Estimated by a model fitted to DFT

Task: estimate the estimated hybrid DFT (HSE06) result for a pair made of O-site Cl and an interstitial F atom (Cl_{O}–F_{i}) in α-Al2O3 (remark: shallow levels aren't counted).
Answer: transition level above valence band (+1/0) 1.4 eV